To the reader: each result here is what a machine-learned model estimates the named functional would give, not a calculation or measurement. Some random noise has been added.

Estimated complex binding energy (positive if bound) for neutral pair from neutral constituents for the Au-Zn pair (Auᵢ–Zn(W)) in 2H-WSe₂ (estimated hybrid DFT (HSE06)): about 1.4 eV.
In the estimated hybrid DFT (HSE06) description of Al on Zr's site next to interstitial Li in ZrSiO4 (I41/amd), the association energy (positive if bound) for neutral pair from neutral constituents is 6.07 eV.
Going by estimated hybrid DFT (HSE06), the pair binding energy (energy cost of separating the pair) for neutral defects for a Si_Al-Mn_Al pair in wurtzite aluminium nitride should be about 0.8 eV.
Q: What is the estimated hybrid DFT (HSE06) binding energy for neutral pair from neutral constituents (positive = bound) for the arsenic–titanium complex (As_O–Ti_i) in ceria (CeO2) (No. 225)? A: 1.99 eV.
